# Properties predicted by machine learning for known or invented materials (not calculations)

| Crystal | Symmetry | Case | Method | Remark | Result |
|---|---|---|---|---|---|
| HfZrS3 | C2/m | - | ML-DFT (r2SCAN) | - | Drude plasma energy ħΩ_p 3.9 eV |
| trigonal lanthanum oxytelluride | No. 164 | tellurium on the oxygen site | ML-r2SCAN with HSE06 band edges | further charges may be stable | charge-state transition level (-1/0) referenced to the VBM 1.8 eV |